{"compound": "Ru2B3 on AlGaN2(10-10)", "method": "ML-r2SCAN with HSE06 band edges", "remark": "this method failed a lab check", "Φ_Bn [eV]": 1.69}
{"compound": "PdSn in contact with Ge(001)", "method": "ML-r2SCAN with HSE06 band edges", "remark": "this method failed a lab check", "Φ_Bn [eV]": 0.64}
{"compound": "Er5Si3 on Si(001), with segregated Pd", "method": "ML-r2SCAN with HSE06 band edges", "remark": "this method failed a lab check; 4f levels left out", "Φ_Bn [eV]": 0.27}
{"compound": "VPd3 on AlGaAs2(001)", "method": "ML-r2SCAN with HSE06 band edges", "remark": "this method failed a lab check", "Φ_Bn [eV]": 0.98}